Estimated by a model fitted to DFT

Formula & Method & W_sep [J/m²] \\
\hline
orthorhombic MgTi2O5(110)/cubic BaTe(100) stack & estimated r2SCAN+rVV10 & 0.82 \\